All values below are estimates from a machine-learned model of what the named method would give, not calculations or measurements. Some random noise has been added.

Evaluating the pairing energy for neutral defects (isolated defects minus complex) for N on O's site next to Zr on Si's site in HfSiO4 (I41/amd) with ML-predicted HSE06 hybrid DFT gives -0.16 eV.
Here the binding energy E_b (neutral defects, isolated defects minus complex) for the magnesium–tellurium complex (MgSi–TeO) in alpha-quartz SiO2 is given by ML-predicted HSE06 hybrid DFT as 4.0 eV.
Density functional theory with ML-predicted HSE06 hybrid DFT puts the binding energy of the complex (energy released on pairing) for neutral pair from neutral constituents for interstitial H next to interstitial Ti in HfZrO4 (Pc, an ordered alloy) at 0.5 eV.
For reference, the ML-predicted r²SCAN+rVV10 work of separation for a film of Au(001) on Ru-terminated caesium chloride-type RuSi(111) with O at an areal density of 2.6 nm^-2 at the interface (remark: this method has passed no lab check, and failed one on pairs that react) is 2.0 J/m^2.
Here the segregation energy (energy change on moving the dopant from inside the semiconductor to its most stable interface site) for Pd at an interstitial site at the interface between MoSi2 (MoSi2 type) and Ge(111) (remark: an idealized interface) is given by ML-predicted r2SCAN meta-GGA as -2.00 eV.
What does ML-predicted r2SCAN meta-GGA give for the segregation energy (energy change on moving the dopant from inside the semiconductor to its most stable interface site) of Hf5Ge3 (Mn5Si3 type) on Si(001) with the Ni interstitial at the interface (remark: an idealized interface)? -2.0 eV.
The short answer is that the ML-predicted HSE06 hybrid DFT cumulative binding energy for the dopant-decorated vacancy Sb2MgV in diamond-cubic germanium (Fd-3m, #227) (remark: all defects neutral) is 5.1 eV.
[ML-predicted HSE06 hybrid DFT] The complex binding energy (energy cost of separating the pair) for neutral defects for an arsenic–cadmium defect pair (AsGe–CdGe) in zinc-blende Si0.5Ge0.5 (F-43m, No. 216, ordered mixed crystal) is about 0.9 eV.
Entry for N on Ge's site next to S on Ge's site in diamond-cubic Ge (Fd-3m): ML-predicted HSE06 hybrid DFT Eb (energy released on pairing) for neutral pair from neutral constituents = about 1.84 eV.
Turning to substitutional N at an interface site in the WNi4/Si(001) stack (remark: an idealized interface), the ML-predicted r2SCAN meta-GGA interfacial segregation energy (energy at the preferred interface site, taking the semiconductor interior as zero) amounts to -2.6 eV.
The binding energy (positive if they attract) (between neutral defects) for Br on O's site next to Sn on Zn's site in wurtzite ZnO (P63mc), according to ML-predicted HSE06 hybrid DFT, is -1.33 eV.
